According to ML-r2SCAN with HSE06 band edges, a tellurium dopant on an antimony site in TiCoSb (titanium cobalt antimonide) (F4̄3m, No. 216) (remark: further charges may be stable) has an ε(+/0) − Ev of 1.4 eV.
At the ML-r2SCAN with HSE06 band edges level, a tellurium dopant on an antimony site in Sb₂(SO₄)₃ (antimonous sulfate) (P2₁/c, No. 14) (in the growth that favours it most) (remark: further charges may be stable) shows a formation energy (EF = Eg/2) of 0.7 eV.